Estimates from a network trained on simulations for known or invented materials (not first-principles results):

Task: estimate the ML-r2SCAN+rVV10 result for the Sc-Mg-Zn compound ScMg2Zn in F-43m, cubic.
Answer: ΔH_f -0.16 eV atom⁻¹

Task: estimate the ML-r²SCAN result for Rh2Pd3Pt3 in Pmmm.
Answer: ΔH_f 0.01 eV atom⁻¹

Task: estimate the ML-HSE06 result for BaSrTa2Si4O15 in P2_1, monoclinic.
Answer: ΔH_f -3.06 eV atom⁻¹

Task: estimate the ML-r²SCAN result for the Re-Al-Cu compound Re2AlCu3 in P4mm, tetragonal.
Answer: ΔH_f -0.03 eV atom⁻¹

Task: estimate the ML-r²SCAN result for Y2Zn2TaP5 in Cmc21.
Answer: ΔH_f -0.92 eV atom⁻¹

Task: estimate the ML-PBE0 result for copper gallium oxide (Cu5GaO4) in P-1, triclinic.
Answer: ΔH_f -0.83 eV atom⁻¹

Task: estimate the ML-r²SCAN result for magnesium aluminum oxide (Mg2Al2O5) in Imma, orthorhombic.
Answer: ΔH_f -3.13 eV atom⁻¹

Q: What does ML-r²SCAN give for Y3AsS3 in R3c, rhombohedral?
A: The ΔH_f is -2.20 eV atom⁻¹.

Q: What does ML-r²SCAN give for LaPa4Al7Cu4O32 in P2_1, monoclinic?
A: The ΔH_f is -2.61 eV atom⁻¹.

Q: What does ML-r2SCAN+rVV10 give for Pu2C2S in C2/c, monoclinic?
A: The ΔH_f is -1.00 eV atom⁻¹.

Q: What does ML-r2SCAN+rVV10 give for CaCO3·H2O in Cmcm, orthorhombic?
A: The ΔH_f is -1.89 eV atom⁻¹.

Q: What does ML-r²SCAN give for NaHf2Al3C3Sb2 in P63/mmc?
A: The ΔH_f is -0.49 eV atom⁻¹.